Machine-learning estimates for real and hypothetical materials.

compound, space group, method, index of refraction at 589 nm for light polarized perpendicular to the c-axis
BiAlBa4KS4Cl7, P-31c, ML-r²SCAN+rVV10 shifted to the HSE06 gap, 2.1
GaBa2AsO6, R3, ML-r²SCAN+U shifted to the HSE06 gap, 2.0